Machine-learning estimates for possibly hypothetical materials (not first-principles results)

V₄Ni₂Ru₃ (P3̄m1) / ML-r²SCAN / imaginary part of the interband dielectric function at 2 eV: 40.1